Learned estimates of DFT results for materials that may not exist

According to ML-r2SCAN+rVV10, Rb3NpSn2S6 (C2/m) has a formation energy from the elements of -1.24 eV per atom.
At the ML-r²SCAN level, an AuZn/ZnO(0001) Schottky junction shows an interfacial energy γ of 0.76 J/m^2.
At the ML-r²SCAN level, PdSi in contact with a-Al₂O₃, with 4.5 O/nm² at the interface (remark: a learned potential made the glass; this method failed a lab check) shows a WF_eff of 4.60 eV.
At the ML-r²SCAN level, a-Zr₀.₇₉Sc₀.₂₁O₁.₉ (remark: a learned potential made the glass) shows a static dielectric constant ε0 of 23.6.